# Values estimated by a neural network for possibly hypothetical materials (not simulated directly)

Within ML-DFT (PBEsol), tetragonal MnAlSi (P4/nmm, tetragonal) is found to have a bulk resistivity at room temperature of 49 micro-ohm cm. Within ML-r2SCAN meta-GGA, a lanthanum disilicide contact to zinc oxide (0001) is found to have an interfacial energy per unit area (γ_int) of -3.86 J/m².